1. a-Ge0.9Ga0.1O1.95/Si insulator-semiconductor interface: ML-r²SCAN with hybrid band edges (remark: a learned potential made the glass; this method failed a lab check) electron barrier 0.5 eV
2. amorphous Sm2O3 on GaN: ML-r²SCAN with hybrid band edges (remark: a learned potential made the glass; this method failed a lab check; 4f levels left out) electron barrier 1.2 eV
3. a-Be0.6Y0.4O1.03N0.11/MoS2 monolayer insulator-semiconductor interface: ML-r²SCAN with hybrid band edges (remark: a learned potential made the glass; this method failed a lab check) electron barrier 3.5 eV
4. a-Lu0.9Be0.1O1.45/GaN insulator-semiconductor interface: ML-r²SCAN with hybrid band edges (remark: a learned potential made the glass; this method failed a lab check) electron barrier 1.4 eV
5. a-Zr0.6Be0.4O1.6/MoS2 monolayer insulator-semiconductor interface: ML-r²SCAN with hybrid band edges (remark: a learned potential made the glass; this method failed a lab check) electron barrier 2.3 eV
6. a-Nb0.7Hf0.3O2.35/Ge insulator-semiconductor interface: ML-r²SCAN with hybrid band edges (remark: a learned potential made the glass; this method failed a lab check) electron barrier 1.3 eV
7. amorphous Dy0.6Ti0.4O1.7 on Si: ML-r²SCAN with hybrid band edges (remark: a learned potential made the glass; this method failed a lab check; 4f levels left out) electron barrier 1.1 eV
8. a-Ti0.9V0.1O2.05/GaN insulator-semiconductor interface: ML-r²SCAN with hybrid band edges (remark: a learned potential made the glass; this method failed a lab check) electron barrier 0.6 eV
9. amorphous Ga0.8Ca0.2O1.4 on GaN: ML-r²SCAN with hybrid band edges (remark: a learned potential made the glass; this method failed a lab check) electron barrier 0.6 eV
10. a-Be0.7Mg0.3O/InGaSb2 insulator-semiconductor interface: ML-r²SCAN with hybrid band edges (remark: a learned potential made the glass; this method failed a lab check) electron barrier 3.7 eV
11. a-YErO3/GaN insulator-semiconductor interface: ML-r²SCAN with hybrid band edges (remark: a learned potential made the glass; this method failed a lab check; 4f levels left out) electron barrier 1.3 eV
12. a-Si0.9Sr0.1O1.9/4H-SiC insulator-semiconductor interface: ML-r²SCAN with hybrid band edges (remark: a learned potential made the glass; this method failed a lab check) electron barrier 2.7 eV
13. amorphous Al0.8B0.2O1.5 on Ge: ML-r²SCAN with hybrid band edges (remark: a learned potential made the glass; this method failed a lab check) electron barrier 3.2 eV
14. a-Si0.9Ta0.1O1.25N0.53/GaN insulator-semiconductor interface: ML-r²SCAN with hybrid band edges (remark: a learned potential made the glass; this method failed a lab check) electron barrier 2.7 eV
15. amorphous Si0.8Hf0.2O1.71N0.19 on GaN: ML-r²SCAN with hybrid band edges (remark: a learned potential made the glass; this method failed a lab check) electron barrier 3.4 eV
16. a-Al0.9Sc0.1N/GaAs insulator-semiconductor interface: ML-r²SCAN with hybrid band edges (remark: a learned potential made the glass; this method failed a lab check) electron barrier 1.1 eV